Estimated by a model fitted to DFT

ML-predicted r²SCAN+rVV10 gives RuGe (110) (P2$_1$3) with an Y$_2$C$_3$ (110) (I$\bar{4}$3d) overlayer (remark: this method failed a lab check: work of separation) a separation work of 2.62 J m⁻².
ML-predicted r²SCAN+rVV10 gives TiO$_2$ (100) (P4$_2$/mnm) with a NbN (100) (Fm$\bar{3}$m) overlayer (remark: this method failed a lab check: work of separation) a separation work of 1.43 J m⁻².
ML-predicted r²SCAN+rVV10 gives Ru$_2$B$_3$ (10$\bar{1}$1) (P6$_3$/mmc) with a Cs (100) (Im$\bar{3}$m) overlayer a separation work of 1.19 J m⁻².
ML-predicted r²SCAN+rVV10 predicts that YB$_{12}$ (111) (Fm$\bar{3}$m) with a PrB$_6$ (111) (Pm$\bar{3}$m) overlayer has a separation work of 3.09 J m⁻².
ML-predicted r²SCAN+rVV10 predicts that Ni (111) (Fm$\bar{3}$m) with a HfB$_{12}$ (111) (Fm$\bar{3}$m) overlayer has a separation work of 5.4 J m⁻².
ML-predicted r²SCAN+rVV10 predicts that ZnO (10$\bar{1}$0) (P6$_3$mc) with a Co (110) (Fm$\bar{3}$m) overlayer (remark: this method failed a lab check: work of separation) has a separation work of 1.68 J m⁻².
ML-predicted r²SCAN+rVV10 gives the tetragonal zirconia-type HfO$_2$ (001)/Sr (001) interface (remark: this method failed a lab check: a work of adhesion's change between two substrates) an ideal work of separation (W$_{sep}$) of 1.15 J m⁻².
ML-predicted r²SCAN+rVV10 gives NbSi$_2$ (10$\bar{1}$0) (P6$_2$22) with an Au (110) (Fm$\bar{3}$m) overlayer a separation work of 2.83 J m⁻².
ML-predicted r²SCAN+rVV10 predicts that the KCl (001)/Co (0001) interface (remark: this method failed a lab check: a work of adhesion's change between two substrates) has an ideal work of separation (W$_{sep}$) of 0.46 J m⁻².
ML-predicted r²SCAN+rVV10 gives PrMg$_2$ (100) (Fd$\bar{3}$m) with a VB$_2$ (10$\bar{1}$2) (P6/mmm) overlayer a separation work of 3.84 J m⁻².
ML-predicted r²SCAN+rVV10 predicts that InGaN$_2$ (110) (Pmc2$_1$) [wurtzite (10-10)] with a BaI$_2$ (101) (Pnma) overlayer has a separation work of 0.84 J m⁻².
ML-predicted r²SCAN+rVV10 predicts that Ba$_3$V$_2$O$_8$ (0001) (R$\bar{3}$m) with a Nb$_5$Te$_4$ (100) (I4/m) overlayer (remark: this method failed a lab check: work of separation) has a separation work of 0.24 J m⁻².
ML-predicted r²SCAN+rVV10 predicts that C2/c BiO2(100) on Pmc21 AlGaN2(100) [wurtzite (11-20)] has a separation work of 1.72 J m⁻².
ML-predicted r²SCAN+rVV10 predicts that MgAu (100) (Pm$\bar{3}$m) with a CoGe (110) (C2/m) overlayer has a separation work of 2.45 J m⁻².
ML-predicted r²SCAN+rVV10 predicts that Bi$_4$Si$_3$O$_{12}$ (110) (I$\bar{4}$3d) with a NiAs (10$\bar{1}$0) (P6$_3$/mmc) overlayer (remark: this method failed a lab check: work of separation) has a separation work of 0.62 J m⁻².
ML-predicted r²SCAN+rVV10 gives ScVO$_4$ (101) (I4$_1$/amd) with a SiGe (110) (F$\bar{4}$3m) overlayer a separation work of 0.88 J m⁻².
ML-predicted r²SCAN+rVV10 predicts that ScN (100) (Fm$\bar{3}$m) with a GeO$_2$ (101) (P4$_2$/mnm) overlayer has a separation work of 1.25 J m⁻².
ML-predicted r²SCAN+rVV10 gives Ni$_3$C (01$\bar{1}$2) (R$\bar{3}$c) with a ScB$_{12}$ (111) (Fm$\bar{3}$m) overlayer a separation work of 4.95 J m⁻².
ML-predicted r²SCAN+rVV10 predicts that BiOCl (001) (P4/nmm) with a Ca (111) (Fm$\bar{3}$m) overlayer (remark: this method failed a lab check: work of separation) has a separation work of 0.78 J m⁻².
ML-predicted r²SCAN+rVV10 predicts that SiC (100) (F$\bar{4}$3m) with a Mo (100) (Im$\bar{3}$m) overlayer (remark: this method failed a lab check: work of separation) has a separation work of 5.38 J m⁻².
ML-predicted r²SCAN+rVV10 predicts that CoAl (110) (Pm$\bar{3}$m) with a Nb$_2$B$_3$ (111) (Cmcm) overlayer has a separation work of 3.85 J m⁻².
ML-predicted r²SCAN+rVV10 predicts that I4/mcm TiSb2(101) on I4/mmm La2O2Te(103) (remark: this method failed a lab check: work of separation) has a separation work of 0.84 J m⁻².
ML-predicted r²SCAN+rVV10 gives CdSnAs$_2$ (110) (I$\bar{4}$2d) with a TiB$_2$ (10$\bar{1}$1) (P6/mmm) overlayer (remark: this method failed a lab check: work of separation) a separation work of 1.73 J m⁻².
ML-predicted r²SCAN+rVV10 predicts that Fm-3m Ag(110) on I-42d CuGaS2(101) (remark: this method failed a lab check: work of separation) has a separation work of 1.13 J m⁻².